# Approximate values from a learned model

According to ML-r2SCAN+rVV10, a two-layer ZrTeS slab (remark: this method failed a lab check) has a work of separation of 0.283 J/m^2.

At the ML-r²SCAN level, Mo4BN3 in P4mm, tetragonal shows a K_0 of 352 GPa.

According to ML-r2SCAN+rVV10 with HSE06 band edges, a vacancy on the potassium sublattice in K4BaV2S8 in Ibam, orthorhombic (remark: further charges may be stable) has a (0/-) level relative to the valence band maximum of 0.58 eV.

At the ML-r2SCAN+rVV10 level, RuAl(110)/quartz-structured GeO2(0001) (remark: this method failed a lab check) shows a work of separation of 0.59 J/m^2.

At the ML-r2SCAN+rVV10 with HSE06 band edges level, the Pb(110)–GeS monolayer interface (remark: this method failed a lab check) shows an n-type barrier height of 0.84 eV.

At the ML-r2SCAN+rVV10 with HSE06 band edges level, an AgAlTe2(101)/Au2O3(110) stack shows a valence band lineup (film measured from the substrate) of 0.94 eV.

At the ML-HSE level, Ac2ScInO6 in P21/c, monoclinic shows a high-frequency dielectric constant of 4.21.

According to ML-r2SCAN+rVV10 with HSE06 band edges, a KCl(100)/MgSiAs2(110) stack has a valence band lineup (film measured from the substrate) of -3.21 eV.

At the ML-r²SCAN level, CdTe(110) covered by ScAu shows an interface energy E_int of -0.05 J/m^2.

According to ML-HSE, CsAuNiSe2S in C2/m has a predicted E_gap of 1.79 eV.

At the ML-r2SCAN+rVV10 with HSE06 band edges level, monolayer Bi2Se3 on As(0001) (remark: this method failed a lab check) shows an n-type barrier height of -0.67 eV.

According to ML-r²SCAN, the (001) Li2AgAl surface in P4/mmm, tetragonal has a surface energy of 0.84 J/m^2.

At the ML-r²SCAN level, F and Mn on each other's sites in MnF7 in P3m1, trigonal (charge: 0) shows a formation energy of a pair of neighbouring anti-site defects of 3.92 eV.

At the ML-r2SCAN with HSE06's shift level, (HfO2)0.67(TeO2)0.227(TiO2)0.072(Ga2O3)0.031 glass (remark: a learned potential made the glass; this method failed a lab check) shows a predicted Tauc gap energy E_T of 4.08 eV.

At the ML-r²SCAN level, Fe2Sn3Zn in Fmm2, orthorhombic shows a shear modulus G of 44.4 GPa.

At the ML-r²SCAN level, Ag2CdGeTe4 in Pc, monoclinic (temperature: 300) shows a Tr(κ_L)/3 of the isotopically pure material at 300 K (BTE, r2SCAN functional) of 0.71 W/m·K.

According to ML-r2SCAN+rVV10, amorphous Ge17.4Zn16.6Ga3.6Mg2.8O59.6 (remark: a learned potential made the glass) has a formation energy of -1.79 eV atom⁻¹.

According to ML-r2SCAN+rVV10, K3LaS3 in P213, cubic has a hole effective mass m_h* of 5.8 m0.

According to ML-r²SCAN, Be5S3Se2 in I-4m2, tetragonal has a hole effective mass m_h* of 0.64 m0.

According to ML-r²SCAN, the (111) NaSiON surface in Cmce, orthorhombic has a surface energy of 1.25 J/m^2.

According to ML-r²SCAN, the HfSiO4–Ta3Zn interface (remark: a learned potential made the glass) has a W_sep (unrelaxed) of 1.40 J/m^2.

At the ML-r2SCAN+rVV10 level, amorphous Al27.3Si14.7O33N24.9 (remark: a learned potential made the glass) shows a density of 3.02 g/cm³.

According to ML-r2SCAN+rVV10, amorphous Ge26Te43Se31 (remark: a learned potential made the glass) has a density of 4.91 g/cm³.

According to ML-r²SCAN, Mo3Ge on Ga2AsSb(110) has an interface energy E_int of 1.34 J/m^2.

According to an ML model of a dielectric-dependent hybrid + spin-orbit coupling, the Pb0.5Ba0.5ZrO3–PbSn0.25Zr0.75O3 heterointerface, coherently strained to (001)-oriented KTaO3 (remark: this method failed a lab check) has a conduction band lineup (second layer measured from the first layer) of -0.84 eV.

At the ML-r²SCAN level, the ZrO2–PtY interface (remark: a learned potential made the glass) shows a W_sep (unrelaxed) of 3.14 J/m^2.

At the ML-r²SCAN level, amorphous Si22.7La5.7Ta5O66.6 (remark: a learned potential made the glass) shows a formation energy of -3.05 eV atom⁻¹.

According to ML-DD-RSH-CAM, the tellurium self-interstitial in Mg2TeS in Cm, monoclinic (remark: further charges may be stable) has a (0/-) level relative to the valence band maximum of 2.68 eV.

At the ML-r²SCAN level, ZnPd7Au9 in Immm, orthorhombic shows a shear modulus G of 38.4 GPa.

At the ML model of a dielectric-dependent hybrid + spin-orbit coupling level, the PbSnO3–AgSbO3 heterointerface, coherently strained to (001)-oriented KTaO3 (remark: this method failed a lab check) shows a conduction band lineup (second layer measured from the first layer) of -2.11 eV.

According to ML-r²SCAN, PtGe2 on diamond(111) has an interface energy E_int of 3.51 J/m^2.

At the ML-r2SCAN+rVV10 level, Zn(0001)/Mo2N(100) (remark: this method failed a lab check) shows a work of separation of 2.21 J/m^2.